The numbers that follow are not calculations or measurements: all are machine-learned estimates of what the specified method would give. Some random noise has been added.

Entry for the Nᵢ-Oᵢ complex in zincblende Si₀.₅Ge₀.₅ (F4̄3m, No. 216, ordered alloy): ML-estimated HSE06 association energy (neutral defects, energy cost of separating the pair) = about 1.7 eV.
Result for zirconium in an interstitial position adjacent to scandium in an interstitial position in silicon, ML-estimated HSE06 level, Eb (neutral defects, positive = bound): about 1.9 eV.
Here the interstitial trapping energy for the Al2V complex in silicon after capturing an interstitial sodium atom (remark: all defects neutral) is given by ML-estimated HSE06 as 1.5 eV.
Estimated binding energy (positive if they attract) (between neutral defects) for v(Si)–Coᵢ in Si-I (ML-estimated HSE06): 3.5 eV.
Using ML-estimated HSE06, we find that the total vacancy-dopant binding energy for a vacancy with three Bi and one Al on neighbouring lattice sites in diamond cubic Si (No. 227) (remark: all defects neutral) is about 6.7 eV.
The ML-estimated HSE06 value of the E_bind for neutral pair from neutral constituents (energy released on pairing) for the N-Pt pair (N_i–Pt_i) in zinc-blende Si0.5Ge0.5 (long-range-ordered alloy) is about 1.9 eV.
The predicted association energy (neutral defects, > 0 is attractive) for a complex of bismuth at a substitutional site and platinum at a substitutional site in diamond cubic silicon, using ML-estimated HSE06, is 1.2 eV.
The entry for a vacancy decorated with two Sb and two Se on adjacent substitutional sites in diamond cubic Si (remark: all defects neutral) records the ML-estimated HSE06 overall binding energy as 8.9 eV.
In the case of Mg on Ge's site next to interstitial Ag in diamond-cubic Ge (Fd-3m), the binding energy (isolated defects minus complex) for neutral pair from neutral constituents from ML-estimated HSE06 is about 2.67 eV.
Here the binding energy of the complex for neutral defects (positive if bound) for a F atom occupying a Ge lattice site complexed with vanadium at an interstitial site in zinc-blende SiGe (No. 216, chemically ordered alloy) is given by ML-estimated HSE06 as 2.3 eV.
Note that the ML-estimated HSE06 complex binding energy (> 0 is attractive) for neutral pair from neutral constituents for the Zn(i)-Cl(i) associate in diamond-cubic Ge is 0.7 eV.
For a Fe–Li defect pair (FeSi–LiSi) in diamond cubic Si (Fd-3m, #227), we find the ML-estimated HSE06 binding energy (positive if they attract) (between neutral defects) to be about 1.8 eV.
